Estimates, from a fitted model

Each compound, then its ML-estimated characteristic Debye temperature [K]
Ba$_2$YCu$_{2.96}$Ag$_{0.04}$O$_{6.85}$ = 400
CuRh$_2$Se$_{3.6}$Te$_{0.4}$ = 190
Mo$_4$Al$_3$Gd$_2$N$_3$ = 400
Cr$_4$Ge$_8$Yb = 380
Si$_8$Ru$_{11}$ = 430
Ni$_4$Sb$_{10.9}$Sn$_{1.1}$ = 250
La$_2$P$_{0.1}$N$_{0.9}$Cl$_3$ = 240
SnC = 460
Pd$_5$Ga$_2$LuPr = 240
Y$_4$Pd$_4$Ba$_3$ (Cmcm, No. 63) = 170
Sn$_{14}$Rh$_3$ = 240
MoGa$_5$ = 250
PbInLu$_3$ = 200
Sc$_4$O$_5$ = 680
AgIr2Te3.67S0.33 = 150
Bi$_3$IO$_4$ = 190